Estimates, from a fitted model

ML-estimated low-frequency dielectric constant:
SrTa2Bi2Te9 is 64
Ca4Er2Ti2Sb4O13 is 24.1
SmTiSbO6 is 20.6
ZrErSbO6 is 18.0
TiCuTe2 is 20.4
Tb2Se3 (space group Ia-3) is 15.5
Sr2Ga2SiO7 (space group P2_1) is 9.6
PbSn0.31Ti0.69O3 is 440